Rough figures, taken from calculations and perturbed at random.

As for an interstitial copper impurity at the film-substrate interface of Si0.5Ge0.5 on Si(110) (1.19 x 10^14 cm^-2) (remark: the alloy is an ordered stand-in), the interstitial site energy at the interface, referenced to the main interface site with approximate HSE06 comes out at about 0.01 eV.
Turning to arsenic hopping between interstitial positions in hexagonal tungsten diselenide (#194, bulk 2H, singly positive, unpaired electrons: 2) (remark: r2SCAN's barrier changed by -0.17 eV from the smaller supercell to the larger, so it may not be converged in the cell's size), the approximate r2SCAN migration energy in the (0 0 1) plane amounts to about 0.01 eV.
For N on O's site next to a vacancy of La in rhombohedral LaAlO3 (R-3c) (remark: the host may rearrange around N_O–v_La(0)), the approximate HSE06 pairing energy (> 0 is attractive) for neutral pair from neutral constituents is about 4.40 eV.
Q: What is the approximate r²SCAN+rVV10 separation work for fcc Rh (110) deposited on orthorhombic Ag3Sn (100)? A: 2.66 J/m^2.
Based on approximate HSE06, the pairing energy (> 0 is attractive) for neutral pair from neutral constituents for a titanium–zinc defect pair (Ti_Al–Zn_Al) in aluminum nitride is estimated at 3.4 eV.
At the approximate r²SCAN with HSE06 band edges level, the barrier height ΦBp for CaGe on 4H-SiC(0001) (remark: this method failed its lab check) is 2.58 eV.
